Calculated results with some random noise added

We ran approximate r2SCAN on interstitial W atoms with charge +6 in In2O3 (bixbyite) (remark: r2SCAN's barrier changed by -1.14 eV from the smaller supercell to the larger, so it may not be converged in the cell's size; In r2SCAN a form with the displaced host atom further from the guest, or the host further rearranged, lies up to 1.2 eV below the lowest compact form) and found that its hopping barrier for long-range diffusion (in all three dimensions) is 2.07 eV.

When N_i^+1 in MgO in Fm-3m (rock-salt, unpaired electrons: 2) is calculated with approximate r2SCAN, the migration barrier (in all three dimensions) is 2.31 eV.

We ran approximate r2SCAN on the interstitial Mo atom carrying total charge +2 in HfO2 in P21/c (monoclinic, unpaired electrons: 2) and found that its energy barrier for diffusion (excluding formation) (along [1 0 1]) is 2.55 eV.

When Si interstitial with charge +2 in zinc-blende AlAs is calculated with approximate r2SCAN (remark: At the highest saddle the closed shell isn't the lowest electronic state), the migration barrier (in all three dimensions) is 1.51 eV.

We ran approximate r2SCAN on vacancy-mediated Co_Rh (V_Rh partner) in Rh (fcc) and found that its migration enthalpy (in all three dimensions) is 1 eV.

When Al_i, q = +3 in anatase TiO2 is calculated with approximate r2SCAN, the migration barrier (in all three dimensions) is 1.14 eV.

When Ta migration by the interstitial mechanism in BN in P63/mmc (hexagonal, charge +2, unpaired electrons: 3) is calculated with approximate r2SCAN, the rate-limiting migration barrier (within the (0 0 1) plane) is 1.36 eV.

We ran approximate r2SCAN on Sc substituting Ca and migrating via a Ca vacancy in the -1 charge state in fluorite CaF2 and found that its hopping barrier for long-range diffusion (in all three dimensions) is 2.57 eV.

When the interstitial Fe atom carrying total charge +3 in Sc2O3 in Ia-3 (bixbyite, unpaired electrons: 5) is calculated with approximate HSE06, the diffusion barrier (in all three dimensions) is 1.41 eV.

We ran approximate r2SCAN on interstitial Pt in the 0 charge state in LiTaO3 (rhombohedral) and found that its migration barrier (along [2 1 1]) is 1.1 eV.

We ran approximate r2SCAN on the H interstitial in TiN (rock-salt) and found that its migration barrier (in all three dimensions) is 0.86 eV.

We ran approximate HSE06 on Si interstitial [+2] in zinc-blende InP and found that its migration energy (in all three dimensions) is 1.13 eV.